Surrogate-model predictions

estimated HSE06 predicts that a nearest-neighbor pair of interstitial Fe and As replacing an O atom in monoclinic ZrO2 (remark: shallow levels aren't counted) has a ε(+5/+4) − E_V of 1.77 eV.

estimated HSE06 gives the nearest-neighbour configuration of the C interstitial and Mo occupying one Sc site in cubic Sc2O3 [Ia-3] a binding energy when E_F lies at mid-gap of 0.82 eV.

ML-estimated HSE06 predicts that Sb substituting for In complexed with a vanadium interstitial defect in IGZO [P2/m] (an ordered alloy) (remark: shallow levels aren't counted) has a transition level above valence band (+3/+2) of 2.08 eV.

ML-HSE06 gives a single Lu atom replacing Hf paired with Al on the Hf sublattice at nearest-neighbour distance in polar orthorhombic HfO2 (remark: shallow levels aren't counted) an energy of the +1/0 transition above the valence band top of 0.5 eV.